{"formula": "Cd2HgS3", "sg": "Imm2, #44", "case": "(101) facet", "xc": "ML-r2SCAN+rVV10", "E_vac − E_VBM [eV]": 6.11}
{"formula": "non-crystalline 33.9Al2O3–25.6Ta2O5–34.7MgO–5.8B2O3 (mol%)", "xc": "ML-r2SCAN+rVV10", "remark": "a learned potential made the glass", "elastic modulus [GPa]": 116}
{"formula": "film of WSi2 on AlSb(001)", "xc": "ML-r2SCAN", "interface energy [J/m²]": 2.00}
{"formula": "AlAs0.5625P0.25Sb0.1875/Al0.5625Ga0.4375As on Si0.75Ge0.25(001)", "xc": "ML-HSE06 + spin-orbit coupling", "remark": "this method failed a lab check", "valence band lineup (AlAs0.5625P0.25Sb0.1875 measured from Al0.5625Ga0.4375As) [eV]": 0.05}
{"formula": "SrGeTeO6(0001) [P312] with a NaBr(100) [Fm-3m] overlayer", "xc": "ML-r2SCAN+rVV10", "remark": "this method failed a lab check", "interfacial work of separation [J/m²]": 0.38}
{"formula": "Cd3Ga6Ge8Te12S18", "sg": "I-42m, #121", "xc": "ML-r2SCAN+rVV10", "electron band mass [mₑ]": 0.99}
{"formula": "NpSiTeO6", "sg": "P21, #4", "xc": "ML-r2SCAN", "elastic shear modulus [GPa]": 39.3}
{"formula": "non-crystalline Si0.38Ca0.37B0.25O1.21N0.197", "xc": "ML-r2SCAN+rVV10", "remark": "a learned potential made the glass", "ρ [g/cm^3]": 2.65}
{"formula": "Sr3Sn2As4", "sg": "C2/c, #15", "xc": "ML-r2SCAN+rVV10", "formation energy [eV per atom]": -0.95}
{"formula": "GaP(110) [F-43m] on a ZnGeAs2(101) [I-42d] substrate", "xc": "ML-r2SCAN+rVV10 with HSE06 band edges", "valence band lineup (GaP measured from ZnGeAs2) [eV]": -0.59}
{"formula": "Y2PO", "sg": "Pmmn, #59", "xc": "ML-r2SCAN", "plasma energy ħω_p [eV]": 2.64}
{"formula": "Sc3Ba on amorphous ZrO2", "xc": "ML-r2SCAN", "remark": "a learned potential made the glass", "rigid work of separation [J/m²]": 3.83}
{"formula": "Cs2Mo7O22", "sg": "C2/c", "xc": "ML-r2SCAN", "bulk modulus [GPa]": 26.3}
{"formula": "CrS3 in bilayer form", "xc": "ML-r2SCAN+rVV10", "remark": "this method failed a lab check", "work of adhesion [J/m²]": 0.326}
{"formula": "amorphous As18Ga14Se68", "xc": "ML-HSE06", "remark": "a learned potential made the glass", "estimated bandgap without tail states [eV]": 1.98}
{"formula": "Co(0001) on top of Zr-terminated SrZrO3(101)", "xc": "ML-r2SCAN+rVV10", "remark": "this method failed a lab check", "interfacial work of separation [J/m²]": 1.51}